Values estimated by a neural network for materials that may not exist.

Calculations on the (130) facet of Sr₃CoO₅ [Cmmm] with ML-r2SCAN+rVV10 yield an ionization energy of 3.57 eV. Calculations on the (111) facet of ordered CaHf₀.₅Ti₀.₅O₃ [P2₁/m] with ML-r²SCAN yield an ionization energy of 6.29 eV. With ML-r2SCAN+rVV10, we obtain for the (001) facet of IrAsSe₄ [P2₁/c] an ionization energy of 5.22 eV. Calculations on the (11-1) facet of Gd₇YC₈N₁₆Cl₈ [P-1] with ML-r²SCAN yield an ionization energy of 6.60 eV. Calculations on the (110) surface of LiNbFeGe [F-43m] with ML-r2SCAN+rVV10 yield an ionization energy of 3.49 eV. Calculations on the (111) facet of GdYP₂O₈ [P2₁] with ML-r2SCAN+U yield an ionization energy of 7.42 eV. With ML-r2SCAN+rVV10, we obtain for the (102) surface of CaCu2SiS4 [I-42m] an ionization energy of 4.90 eV. With ML-r²SCAN, we obtain for the (001) facet of Ga₂GeO₅ [I4₁/amd] an ionization energy of 7.94 eV. With ML-r²SCAN, we obtain for the (100) facet of ordered Al₀.₈₇₅In₀.₁₂₅BTe₀.₃₇₅S₂.₆₂₅ [P2₁] an ionization energy of 5.95 eV. With ML-r²SCAN, we obtain for the (010) surface of Ge3TiO8 [Immm] an ionization energy of 8.10 eV. Calculations on the (011) facet of Ca(C₆H₄O₂Ni)(NiO₃) [P-1] with ML-r2SCAN+rVV10 yield an ionization energy of 5.84 eV. Calculations on the (11-20) facet of K₆OF₄ [R-3c] with ML-r2SCAN+rVV10 yield an ionization energy of 2.27 eV. With ML-r2SCAN+rVV10, we obtain for the (102) facet of AgZn₂AlS₄ [I-42m] an ionization energy of 6.15 eV. Calculations on the (112) surface of Mg4HgSe5 [I-4] with ML-r²SCAN yield an ionization energy of 6.25 eV. Calculations on the (102) facet of LiH₃F₄ [P2₁] with ML-r²SCAN yield an ionization energy of 9.37 eV. Calculations on the (42-1) surface of RuO4 [C2/c] with ML-r²SCAN yield an ionization energy of 8.69 eV. With ML-r²SCAN, we obtain for the (100) surface of Cu2HgTiTe4 [P-42m] an ionization energy of 4.84 eV. Calculations on the (111) facet of Cs₂Te [Fm-3m] with ML-r²SCAN yield an ionization energy of 3.04 eV. Calculations on the (001) facet of K₄NiW₃O₁₂ [P-1] with ML-r²SCAN yield an ionization energy of 5.54 eV. With ML-r2SCAN+rVV10, we obtain for the (110) facet of ordered Ba₀.₅Ca₀.₅S [P4/nmm] an ionization energy of 4.63 eV. Calculations on the (20-1) facet of NaInGeSe₄ [P1] with ML-r2SCAN+rVV10 yield an ionization energy of 5.62 eV. Calculations on the (10-1) facet of KGeTaO₅ [C2/c] with ML-r2SCAN+rVV10 yield an ionization energy of 6.26 eV. With ML-r2SCAN+rVV10, we obtain for the (100) facet of Sr₂GeS₄ [P2₁/m] an ionization energy of 5.22 eV. Calculations on the (0001) surface of BaSnF6 [R-3m] with ML-r²SCAN yield an ionization energy of 8.68 eV.